Machine-learning estimates, not calculations

| Compound | Symmetry | Case | Theory | Result |
|---|---|---|---|---|
| B4 zinc monoxide | - | fluorine-on-oxygen substitution complexed with interstitial vanadium | ML-HSE | binding energy (positive if they attract) (F_O(+1) + vanadium_i(+2) → F_O–vanadium_i(+3)) -1.04 eV |
| HfZrO4 | Pc | indium replacing a hafnium atom paired with a nitrogen interstitial, an ordered alloy | surrogate HSE06 | binding energy of the pair in charge state -2 -0.04 eV |
| m-ZrO2 | - | silicon at an oxygen site beside copper on the zirconium site | ML-estimated HSE06 | binding energy (attraction positive) for Cu_Zr(-2) + Si_O(+6) → Cu_Zr–Si_O(+4) 4.2 eV |
| HfO2 | Pca21 | Sc on the Hf sublattice in the first coordination shell of Lu substituting for Hf | ML-estimated HSE06 | equilibrium binding energy at the host's own trapped hole's level 0.82 eV |
| diamond-cubic Ge | Fd-3m | nearest-neighbor pair of a sodium interstitial and a W_Ge substitution | ML-HSE06 | binding energy in the neutral charge state 0.29 eV |
| 4H-SiC | - | Al occupying one Si site with the Ni interstitial as its nearest neighbour | ML-HSE06 | fixed-charge binding energy (q = 0) 0.88 eV |
| beta-Ga2O3 | - | K at an interstitial site paired with one Sb atom in place of a host Ga atom at nearest-neighbour distance | ML-predicted HSE06 | binding energy for Sb_Ga(+2) + K_i(+1) → Sb_Ga–K_i(+3) -0.71 eV |
| α-Al2O3 | - | nearest-neighbor pair of a Re atom occupying an Al site and substitutional In on the Al sublattice | ML-estimated HSE06 | complex binding energy, In_Al(0) + Re_Al(+1) → In_Al–Re_Al(+1) 0.09 eV |